Estimated by a model fitted to DFT

* tetragonal zirconium dioxide (P4_2/nmc), interstitial Sb diffusion, charge state +3: ML-r2SCAN meta-GGA migration barrier 2.07 eV
* SiC (P63mc), Nb migration by the vacancy mechanism, 4H, on C's site, paired with a vacancy of C, charge -1: surrogate HSE06 hybrid DFT migration barrier 4.76 eV
* Y3Al5O12 (Ia-3d), Sb migration by the interstitial mechanism, garnet, charge -1: ML-HSE06 hybrid DFT migration barrier 0.72 eV